Machine-learning estimates, not calculations

## P21/m HfTe3(001) on Cmcm ZrGe2(021)
ML-r2SCAN+rVV10 results
work of separation W_sep: 0.66 J/m^2

## Mo₂GaC(0001) (P6₃/mmc) on top of NdHg(110) (Pm-3m)
ML-r2SCAN+rVV10 results
work of separation W_sep: 3.19 J/m^2

## AgAlSe₂(101) (I-42d) on top of ZnRh₂O₄(100) (Fd-3m)
ML-r2SCAN+rVV10 results
work of separation W_sep: 1.85 J/m^2

## W(110) on Mo-ended MoB2(0001) (rhombohedral MoB2 structure)
ML-r2SCAN+rVV10 results
remark: this method has passed no lab check, and failed one on pairs that react
work of separation W_sep: 6.25 J/m^2

## YSi₂(001) (I4₁/amd) on top of Ge(110) (Fd-3m)
ML-r2SCAN+rVV10 results
remark: this method failed a lab check: work of separation
work of separation W_sep: 1.43 J/m^2

## rhenium diboride-structured ReB₂(11−20) with an In(101) overlayer
ML-r2SCAN+rVV10 results
remark: this method has passed no lab check, and failed one on pairs that react
work of separation W_sep: 2.57 J/m^2

## Pm(0001) (P6₃/mmc) on top of CoSn(20-21) (P6/mmm)
ML-r2SCAN+rVV10 results
work of separation W_sep: 2.84 J/m^2

## BP(100) (F-43m) on top of ZnF₂(110) (P4₂/mnm)
ML-r2SCAN+rVV10 results
work of separation W_sep: 1.23 J/m^2

## CdS(110) (F-43m) on top of BaPbO₃(100) (Imma)
ML-r2SCAN+rVV10 results
work of separation W_sep: 1.24 J/m^2

## Nb₃Au(100) (Pm-3n) on top of HfTe₃(001) (P2₁/m)
ML-r2SCAN+rVV10 results
work of separation W_sep: 2.17 J/m^2

## Zn(0001) on InTaO4(010) (wolframite structure)
ML-r2SCAN+rVV10 results
remark: this method failed a lab check: a work of adhesion's change between two substrates
work of separation W_sep: 0.88 J/m^2

## NbTe₂(20-1) (C2/m) on top of Ti(0001) (P6₃/mmc)
ML-r2SCAN+rVV10 results
work of separation W_sep: 2.21 J/m^2

## Co₂B(101) (I4/mcm) on top of Cr(100) (Im-3m)
ML-r2SCAN+rVV10 results
work of separation W_sep: 3.95 J/m^2

## Ca(001) on LaGaO3(010) (orthorhombic perovskite structure)
ML-r2SCAN+rVV10 results
remark: this method failed a lab check: a work of adhesion's change between two substrates
work of separation W_sep: 3.36 J/m^2

## fluorite-structured SrF₂(110) with an Al(001) overlayer
ML-r2SCAN+rVV10 results
remark: this method failed a lab check: a work of adhesion's change between two substrates
work of separation W_sep: 0.42 J/m^2

## BaAg₂(011) (Imma) on top of HfO₂(001) (P4₂/nmc)
ML-r2SCAN+rVV10 results
remark: this method failed a lab check: work of separation
work of separation W_sep: 0.93 J/m^2

## VN(100) (Fm-3m) on top of SrGa₄(112) (I4/mmm)
ML-r2SCAN+rVV10 results
work of separation W_sep: 1.04 J/m^2

## Ti₂AlN(0001) (P6₃/mmc) on top of MgSiAs₂(100) (I-42d)
ML-r2SCAN+rVV10 results
remark: this method failed a lab check: work of separation
work of separation W_sep: 3.29 J/m^2

## TiO(20-1) (C2/m) on top of BiSe₂(100) (C2/m)
ML-r2SCAN+rVV10 results
remark: this method failed a lab check: work of separation
work of separation W_sep: 2.6 J/m^2

## NbSi₂(0001) (P6₂22) on top of TiTe₂(0001) (P-3m1)
ML-r2SCAN+rVV10 results
work of separation W_sep: 1.03 J/m^2

## Te(10-10) (P3₁21) on top of Cu₂CdSiTe₄(110) (I-42m)
ML-r2SCAN+rVV10 results
work of separation W_sep: 0.39 J/m^2

## P4mm BaTiO3(110) on P-4m2 InGaP2(001) [zincblende (100)]
ML-r2SCAN+rVV10 results
work of separation W_sep: 1.05 J/m^2

## Pd(100) (Fm-3m) on top of RuO₂(101) (P4₂/mnm)
ML-r2SCAN+rVV10 results
work of separation W_sep: 2.31 J/m^2

## NiB(010) (Cmcm) on top of Zr₂Si(001) (I4/mcm)
ML-r2SCAN+rVV10 results
work of separation W_sep: 4.24 J/m^2

## Fm-3m TbAs(100) on Im-3m Ta(111)
ML-r2SCAN+rVV10 results
work of separation W_sep: 2.51 J/m^2

## TiN(100) (Fm-3m) on top of GdTaO₄(010) (P2/c)
ML-r2SCAN+rVV10 results
remark: this method failed a lab check: work of separation
work of separation W_sep: 1.07 J/m^2

## TaP(101) (I4₁md) on top of Cu(100) (Fm-3m)
ML-r2SCAN+rVV10 results
work of separation W_sep: 3.19 J/m^2

## P6/mmm TaB2(0001) on Fm-3m HfO2(111)
ML-r2SCAN+rVV10 results
remark: this method failed a lab check: work of separation
work of separation W_sep: 1.75 J/m^2

## V₂C(110) (Pbcn) on top of InTaO₄(110) (P2/c)
ML-r2SCAN+rVV10 results
remark: this method failed a lab check: work of separation
work of separation W_sep: 3.34 J/m^2

## PtGe(101) (Pnma) on top of Al(111) (Fm-3m)
ML-r2SCAN+rVV10 results
work of separation W_sep: 2.49 J/m^2

## Pb₂ZrTiO₆(100) (I4mm) [perovskite (110)] on top of CsAu(110) (Pm-3m)
ML-r2SCAN+rVV10 results
work of separation W_sep: 0.9 J/m^2

## P6/mmm LaCu2(0001) on I4/mcm BaTe2(100)
ML-r2SCAN+rVV10 results
remark: this method failed a lab check: work of separation
work of separation W_sep: 1.96 J/m^2